Ga(010) on Y2SiO5(001) (X2 oxyorthosilicate structure) by ML-r2SCAN+rVV10 with HSE06 band edges -> n-type Schottky barrier height 3.02 eV
film of zirconium(0001) on barium tungstate (101) by ML-r2SCAN+rVV10 with HSE06 band edges -> n-type Schottky barrier height 1.20 eV
Cu(111) on BaO-ended BaSnO3(001) (cubic perovskite structure) by ML-r2SCAN+rVV10 with HSE06 band edges -> n-type Schottky barrier height -0.07 eV
Ir(001) on LiF(110) (rock salt structure) by ML-r2SCAN+rVV10 with HSE06 band edges -> n-type Schottky barrier height 6.36 eV
film of platinum(111) on disilicon dinitride oxide (110) by ML-r2SCAN+rVV10 with HSE06 band edges -> n-type Schottky barrier height 4.70 eV
film of indium(101) on Pb-terminated lead titanate (100) by ML-r2SCAN+rVV10 with HSE06 band edges -> n-type Schottky barrier height 1.08 eV
film of cobalt aluminide (110) on hafnium silicate (101) by ML-r2SCAN+rVV10 with HSE06 band edges -> n-type Schottky barrier height 3.48 eV
film of vanadium(110) on Sr-terminated strontium stannate (010) by ML-r2SCAN+rVV10 with HSE06 band edges -> n-type Schottky barrier height -0.22 eV
film of molybdenum(110) on calcium stannate (001) by ML-r2SCAN+rVV10 with HSE06 band edges -> n-type Schottky barrier height 0.17 eV
Ir(001) on LiYF4(101) (scheelite structure) by ML-r2SCAN+rVV10 with HSE06 band edges -> n-type Schottky barrier height 4.91 eV
film of tin(100) on lanthanum aluminate (11−20) by ML-r2SCAN+rVV10 with HSE06 band edges -> n-type Schottky barrier height 1.37 eV
film of beryllium(0001) on YLF(112) by ML-r2SCAN+rVV10 with HSE06 band edges -> n-type Schottky barrier height 4.37 eV